Estimates, from a fitted model

In YbMgGe$_{4}$N$_{7}$, ML-estimated average atomic volume is 11.6 Å³. In K$_{2}$CdSn$_{2}$S$_{6}$, ML-estimated average atomic volume is 28 Å³. In Ca$_{13}$Ti$_{10}$H$_{12}$O$_{34}$F$_{10}$, ML-estimated average atomic volume is 11.6 Å³. In Co9Ni27Au, ML-estimated average atomic volume is 11.5 Å³. In Zr0.5Si1.5O4, ML-estimated average atomic volume is 12.9 Å³. In Ca$_{5}$Ag$_{2}$Sb$_{5}$F, ML-estimated average atomic volume is 26 Å³. In Sr$_{2}$Ge$_{2}$PbO$_{7}$, ML-estimated average atomic volume is 15.3 Å³. In Si$_{8}$V$_{10}$O$_{3}$, ML-estimated average atomic volume is 11.9 Å³. In KMg$_{4}$P$_{3}$O$_{12}$, ML-estimated average atomic volume is 12.1 Å³. In Hf$_{3}$Ga$_{2}$CoTi$_{3}$O$_{2}$, ML-estimated average atomic volume is 14.4 Å³.